Machine-learning estimates, not calculations

[surrogate r2SCAN+rVV10] NbPd3 (112) (I4/mmm)/LaPt2 (111) (Fd-3m) stack: separation work = 3.38 J/m2
[surrogate r2SCAN+rVV10] Y5Ge3 (10-10) (P63/mcm)/PrMg2 (110) (Fd-3m) stack: separation work = 2.18 J/m2
[surrogate r2SCAN+rVV10] YbHg (111) (Pm-3m)/Zr3AlN (010) (Cmcm) stack: separation work = 2.61 J/m2
[surrogate r2SCAN+rVV10] YPtSb (100) (F-43m)/ScN (100) (Fm-3m) stack: separation work = 1.24 J/m2
[surrogate r2SCAN+rVV10] ScPd3 (110) (Pm-3m)/PbTe (110) (Fm-3m) stack (remark: this method failed a lab check: work of separation): separation work = 1.88 J/m2
[surrogate r2SCAN+rVV10] Al2O3 (0001) (R-3c)/Li2S (110) (Fm-3m) stack: separation work = 1.79 J/m2
[surrogate r2SCAN+rVV10] Zn (10-10) (P63/mmc)/TiO2 (101) (I41/amd) stack (remark: this method failed a lab check: work of separation): separation work = 0.53 J/m2
[surrogate r2SCAN+rVV10] YNiSb (100) (F-43m)/CdTe (110) (F-43m) stack: separation work = 1.04 J/m2
[surrogate r2SCAN+rVV10] HoRh (100) (Pm-3m)/RbCl (100) (Fm-3m) stack (remark: this method failed a lab check: work of separation): separation work = 0.49 J/m2
[surrogate r2SCAN+rVV10] Cmcm LaRh(111) on Fm-3m Pt(111): separation work = 3.65 J/m2
[surrogate r2SCAN+rVV10] CuAu (101) bonded to orthorhombic perovskite-structured LaGaO3 (100) (remark: this method failed a lab check: a work of adhesion's change between two substrates): ideal work of separation (W_sep) = 1.01 J/m2
[surrogate r2SCAN+rVV10] TaSb2 (10-1) (C2/m)/K2Se (111) (Fm-3m) stack (remark: this method failed a lab check: work of separation): separation work = 0.39 J/m2
[surrogate r2SCAN+rVV10] P42/mnm TiO2(100) on Pna21 BeSiN2(010): separation work = 1.34 J/m2
[surrogate r2SCAN+rVV10] Co (0001) (P63/mmc)/PtGe (101) (Pnma) stack: separation work = 3.29 J/m2
[surrogate r2SCAN+rVV10] TaNi3 (010) (Pmmn)/As2Se3 (010) (P21/c) stack (remark: this method failed a lab check: work of separation): separation work = 2.56 J/m2
[surrogate r2SCAN+rVV10] Pt2Ge3 (100) (Pnma)/B6As (01-12) (R-3m) stack (remark: this method failed a lab check: work of separation): separation work = 2.63 J/m2
[surrogate r2SCAN+rVV10] RuO2 (100) (P42/mnm)/NbAs2 (001) (C2/m) stack: separation work = 3.19 J/m2
[surrogate r2SCAN+rVV10] TiAl (101) (P4/mmm)/OsAs2 (010) (Pnnm) stack (remark: this method failed a lab check: work of separation): separation work = 2.88 J/m2
[surrogate r2SCAN+rVV10] P-6m2 WC(10-10) on C2 Ni5Ge3(100): separation work = 4.15 J/m2
[surrogate r2SCAN+rVV10] NbN (10-10) (P-6m2)/PdP2O6 (010) (Pmna) stack (remark: this method failed a lab check: work of separation): separation work = 0.92 J/m2
[surrogate r2SCAN+rVV10] CaMg2Bi2 (0001) (P-3m1)/RuAl2 (001) (Fddd) stack: separation work = 1.53 J/m2
[surrogate r2SCAN+rVV10] LaSb (100) (Fm-3m)/TaON (11-1) (P21/c) stack (remark: this method failed a lab check: work of separation): separation work = 0.97 J/m2
[surrogate r2SCAN+rVV10] GeO2 (100) (P42/mnm)/BaTiF6 (11-20) (R-3m) stack: separation work = 0.26 J/m2
[surrogate r2SCAN+rVV10] Sr2GeSe4 (100) (Ama2)/LuNiSb (110) (F-43m) stack: separation work = 1.47 J/m2
[surrogate r2SCAN+rVV10] Al4C3 (0001) (R-3m)/Sr2PdO3 (101) (Immm) stack: separation work = 0.91 J/m2
[surrogate r2SCAN+rVV10] Mg2Si (110) (Fm-3m)/CaCl2 (110) (Pnnm) stack: separation work = 0.48 J/m2
[surrogate r2SCAN+rVV10] Pt (111) bonded to CuAl2-structured Mo2B (101) (remark: this method has passed no lab check, and failed one on pairs that react): ideal work of separation (W_sep) = 4.94 J/m2
[surrogate r2SCAN+rVV10] Mo3Ge (100) (Pm-3n)/RuP2 (010) (Pnnm) stack (remark: this method failed a lab check: work of separation): separation work = 3.41 J/m2
[surrogate r2SCAN+rVV10] V5Si3 (100) (I4/mcm)/PdHg (101) (P4/mmm) stack: separation work = 3.03 J/m2
[surrogate r2SCAN+rVV10] YSb (100) (Fm-3m)/Fe2O3 (0001) (R-3c) stack (remark: this method failed a lab check: work of separation): separation work = 2.07 J/m2
[surrogate r2SCAN+rVV10] HoTe (100) (Fm-3m)/VP (10-10) (P63/mmc) stack: separation work = 1.43 J/m2
[surrogate r2SCAN+rVV10] AuZn (110) (Pm-3m)/W5Si3 (110) (I4/mcm) stack: separation work = 3.2 J/m2